A fitted model's guesses for real and hypothetical materials

BeP2 (beryllium diphosphide) (I41/a, No. 88); ML-r2SCAN; isotropic average of the lattice thermal conductivity tensor at room temperature without isotopic disorder (phonon Boltzmann equation, r2SCAN meta-GGA): 86 W/m-K
Cu2TeHfO6 (P21/c, No. 14), at 300 K; ML-r2SCAN; kL (no isotope scattering): 3.4 W/m-K
Ag2La2GeO6 (C2/m), at 300 K; ML-r2SCAN; kL (no isotope scattering): 4.1 W/m-K
K2NaInP2 (C2/m, No. 12), at 300 K; ML-r2SCAN+rVV10; kL (no isotope scattering): 1.30 W/m-K